NbTeSI2 (P-1), Li_i / ML-r2SCAN+rVV10, against HSE06's band edges / energy separation between the deepest defect level and the nearest band edge 0.50 eV